ML estimates for possibly hypothetical materials

ML-r2SCAN meta-GGA run on Pt3Ir2Ti3Sc4 (F-43m) finished: R at λ = 550 nm = 49.9 %
ML-r²SCAN+rVV10 run on AgRuCa2N (P4/mmm) finished: bulk modulus = 75 GPa
ML-r²SCAN+U run on NiSbO4 (I4_1md), at T = 300 K finished: median v_g of heat-carrying phonons = 3.72 km/s
ML-HSE06 hybrid DFT run on ZrZnCs2SeS3 (Cm) finished: predicted band-gap energy (incl. SOC) = 2.24 eV